Estimated by a model fitted to DFT

ML-r2SCAN+rVV10 run on LaSb(100) on ZnAs(100) (remark: this method failed a lab check: work of separation) finished: interfacial work of separation = 0.7 J/m2
ML-r2SCAN+rVV10 run on Hf₂Ge(101) on Nb₃Au(100) finished: interfacial work of separation = 4 J/m2